Crystal; Symmetry; Case; Method; Remark; Result
trigonal Co4Ni4Sc3Sn2Y3; P-3m1, no. 164; -; ML-r2SCAN; -; degree of transport spin polarisation 33 %
P21/c La2SiO5 (010) contacted by P4/mmm NbIr (110); -; -; ML-r²SCAN+rVV10 with HSE06 band edges; this method failed a lab check; Schottky barrier Φp 4.20 eV
rhombohedral CuLiO2; R-3m, no. 166; -; ML-r²SCAN+U; -; CB1–CB2 separation within the CBM spin channel 0.26 eV
triclinic BaCa2Ge3O9; P-1, no. 2; at 300 kelvin; ML-r2SCAN; -; lattice thermal conductivity of a polycrystal with 100 nm grains 1.73 W/m-K